Predictions of a model fitted to DFT for materials that may not exist.

When BaB2Ge2 (I4/mcm) is calculated with ML-r²SCAN, the mean sound velocity vm is 3.5 km/s.